Surrogate-model predictions

[ML-estimated hybrid DFT (HSE06)] 3C-silicon carbide [F-43m, cubic], interstitial vanadium diffusion, charge state +1: migration barrier = 2.86 eV
[estimated hybrid DFT (HSE06)] B1 magnesia, Ag_{Mg}-Na_{Mg} complex: association energy for neutral defects (> 0 is attractive) = 0.98 eV